1. Zn₃AlPS₃ [No. 160]: ML-HSE06+D3 static dielectric constant 8.5
2. ordered MgSn₀.₅Ge₀.₅N₂ [No. 82]: ML-r2SCANh static dielectric constant 8.8